Estimated by a model fitted to DFT

| Formula | Theory | Remark | Work of separation [J m-2] |
|---|---|---|---|
| hexagonal Ru (10-10) covered by tetragonal Sn (110) | surrogate r²SCAN+rVV10 | - | 3.46 |
| monoclinic SnNb2O6 (100) covered by cubic LiTl (111) | surrogate r²SCAN+rVV10 | this method failed a lab check: work of separation | 1.36 |
| orthorhombic Bi2TeO6 (010) covered by cubic HoHg (100) | surrogate r²SCAN+rVV10 | this method failed a lab check: work of separation | 5.3 |
| rhombohedral IrF3 (01-12) covered by rhombohedral NaScO2 (0001) | surrogate r²SCAN+rVV10 | - | 0.93 |
| Pm-3m PdCu3(100) on P4/nmm NdOBr(001) | surrogate r²SCAN+rVV10 | this method failed a lab check: work of separation | 0.45 |
| cubic LaPt2 (111) covered by cubic LaPb3 (110) | surrogate r²SCAN+rVV10 | - | 2.22 |
| cubic Pd13Te3 (100) covered by tetragonal MoSi2 (001) | surrogate r²SCAN+rVV10 | - | 3.89 |
| Ir(111) on Nb2C(01−12) (anti-CdI2 structure) | surrogate r²SCAN+rVV10 | this method has passed no lab check, and failed one on pairs that react | 4.5 |